Source of all values: a machine-learned model estimating the named method's output, not calculations or measurements. Some random noise has been added.

As for Nb at an interstitial site and B occupying one Si site in adjacent positions in the SiGe, ordered as zinc blende (the real alloy is random) lattice, the binding energy (energy released when two neutral defects form a neutral pair) with ML-estimated HSE06 comes out at 1.8 eV.
The table lists the ML-estimated HSE06 binding energy (cost of moving the two defects far apart, all species neutral) for the nearest-neighbour configuration of the S interstitial and Li on the Ti sublattice in TiO2 (P42/mnm) as 4.2 eV.
We consider the Ru/SiGe(001) heterointerface hosting one Hf atom in an interstitial position (remark: an idealized interface), for which the ML-estimated r2SCAN interface segregation energy (lowest-energy interface site minus semiconductor bulk site) is -3.9 eV.
The ML-estimated HSE06 number for the pair stabilization energy (energy saved by combining two neutral defects into a neutral complex) of the first-neighbour pair formed by Fe at an interstitial site and a single Na interstitial in zinc-blende ZnSe is 1.1 eV.
The ML-estimated r2SCAN data give the work of separation (relaxed, with the impurity staying on whichever surface gives the lower energy) for Sn(100) on LiTaO3(10-10) (lithium niobate structure) with a sheet density of 3.6e14 N atoms per cm² trapped beneath the film (remark: not checked against measurements) as 0.53 J/m².
For substitutional Ga at the plane of contact between amorphous Al2Hf2O7 and Si(001) (remark: an idealized interface; a learned potential made the glass), the ML-estimated r2SCAN dopant segregation energy is -0.2 eV.
For K(110) on rock salt-type TaN(110) with 10.6 atoms of B per square nanometre between them (remark: not checked against measurements), the ML-estimated r2SCAN relaxed work of adhesion is 0.96 J/m2.
Applied to an extra Al atom between lattice sites and an extra H atom between lattice sites side by side in Ge, ML-estimated HSE06 gives the binding energy (drop in energy from two distant neutral defects to one neutral pair) as 1.50 eV.
